Surrogate-model predictions for possibly hypothetical materials (not calculations):

ML-r2SCAN+rVV10 and r2SCAN run on BaCa8Bi6 in R-3, No. 148 finished: Eb (hole polaron) = 18.2 meV